Rough figures, taken from calculations and perturbed at random

According to approximate HSE06 hybrid DFT, a Mg<sub>Hf</sub>-Zr<sub>Hf</sub> pair in ferroelectric orthorhombic hafnia (remark: the host may rearrange around Mg_Hf(0)) has a complex binding energy (energy released on pairing) for neutral defects of 0.11 eV.

According to approximate HSE06 hybrid DFT, a Pt<sub>Si</sub>-H<sub>i</sub> pair in Si (silicon) has a complex binding energy (energy released on pairing) for neutral defects of 1.53 eV.

According to approximate HSE06 hybrid DFT, a Fe<sub>Ga</sub>-Mg<sub>Ga</sub> pair in GaN (gallium(III) nitride) has a complex binding energy (energy released on pairing) for Fermi level at the conduction band minimum of -0.02 eV.

According to approximate HSE06 hybrid DFT, a Sr<sub>Hf</sub>-Ta<sub>Hf</sub> pair in HfZrO<sub>4</sub> (HZO) (space group #7) (ordered mixed crystal) has a complex binding energy (energy released on pairing) for Sr<sub>Hf</sub><sup>-2</sup> + Ta<sub>Hf</sub><sup>+1</sup> ⇌ (Sr<sub>Hf</sub>–Ta<sub>Hf</sub>)<sup>-1</sup> of 0.79 eV.

At the approximate HSE06 hybrid DFT level, B on Si's site in 4H-SiC (space group P63mc) shows a (0/-1) acceptor level above the valence band of -0.09 eV.

According to approximate HSE06 hybrid DFT, a V<sub>Ge</sub>-F<sub>i</sub> pair in Ge (germanium) has a complex binding energy (energy released on pairing) for V<sub>Ge</sub><sup>-2</sup> + F<sub>i</sub><sup>-1</sup> ⇌ (V<sub>Ge</sub>–F<sub>i</sub>)<sup>-3</sup> of 0.85 eV.

At the approximate HSE06 hybrid DFT level, a Si<sub>B</sub>-V<sub>B</sub> pair in c-boron nitride shows a (0/-1) acceptor level above the valence band of 1.96 eV.

At the approximate HSE06 hybrid DFT level, a C<sub>Al</sub>-Ga<sub>Al</sub> pair in alpha-aluminum oxide shows a complex binding energy (energy released on pairing) for C<sub>Al</sub><sup>+3</sup> + Ga<sub>Al</sub><sup>0</sup> ⇌ (C<sub>Al</sub>–Ga<sub>Al</sub>)<sup>+3</sup> of 0.16 eV.

According to approximate HSE06 hybrid DFT, a B<sub>Si</sub>-Sn<sub>Si</sub> pair in low quartz (silicon dioxide) has a complex binding energy (energy released on pairing) for neutral defects of 0.57 eV.